SrScInO4 (space group Pmc21) was studied in ML-DFT (PBEsol), where its static permittivity equals 18.1.

Within ML-r2SCAN with hybrid band edges, amorphous P0.5Sm0.5O1.22N0.52 on 4H-SiC (remark: a learned potential made the glass; this method failed a lab check; 4f levels left out) is found to have an electron barrier of 1.81 eV.

the interface between MoNi3 and Ge (110) was studied in ML-DFT (r2SCAN), where its interface energy equals 0.60 J/m².

IrSi on diamond(001) was studied in ML-DFT (r2SCAN), where its interface energy equals 3.97 J/m².

a-Ta0.48Zn0.33Nb0.19O2 was studied in ML-DFT (r2SCAN) (remark: a learned potential made the glass), where its static dielectric constant equals 18.6.

Within ML-DFT (r2SCAN), W-Co metallic glass (10 at.% Co, balance W) (remark: a learned potential made the glass) is found to have a formation energy of 0.38 eV/atom.

Within ML-DFT (r2SCAN), a-Se0.49Ge0.35Ir0.16 (remark: a learned potential made the glass) is found to have a static dielectric constant of 15.5.

A (10-1) slab of double perovskite Ca2ScSbO6 (from the bulk band edges) was studied in ML-hybrid DFT (HSE06), where its ionization energy equals 7.51 eV.

Within ML-DFT (r2SCAN), a dilute Sc dopant in aluminum (space group Im-3m) is found to have a heat of solution from its element of -1.19 eV.

Within ML-DFT (r2SCAN), ScTa10InRhW8 (space group P-62m) (remark: without LO-TO splitting) is found to have a top optical phonon of 259 cm-1.

Within ML-DFT (r2SCAN), a (100) slab of K2Ti3O8 (space group C2/m) is found to have an ionization energy of 3.27 eV.

CaCu3(P2O7)2 (space group P21/c) was studied in ML-DFT (r2SCAN), where its bulk modulus equals 88 GPa.

Ba2GeO3 (space group P63) was studied in ML-DFT (r2SCAN) (remark: without LO-TO splitting), where its top optical phonon equals 695 cm-1.

Within ML-r2SCAN+rVV10 with HSE06 band edges, P-4m2 AlInP2 (100) [zincblende (110)] on a Cmce BaB2Se6 (001) substrate is found to have a valence offset (film less substrate) of 0.41 eV.

Within ML-DFT (r2SCAN), a (112) slab of Na2HgGeO4 (space group I-4) (from the bulk band edges) is found to have an ionization energy of 5.90 eV.

β-Al0.75In0.25GaO3/β-Al0.75Ga1.25O3 on β-Ga2O3(001) was studied in an ML model of a dielectric-dependent hybrid + spin-orbit coupling (remark: this method failed a lab check), where its hole barrier from the first layer into the second equals 0.02 eV.